At the ML-r2SCAN level, Ca$_2$(SeO$_4$)(TeO$_3$) in P2$_1$ shows a speed of sound (longitudinal) of 4.33 km s⁻¹.